Approximate values from a learned model for possibly hypothetical materials (not simulated directly).

At the ML-r2SCAN + SOC level, CsYGeS3 in C2/c, No. 15 shows a r2SCAN gap with SOC of 1.68 eV.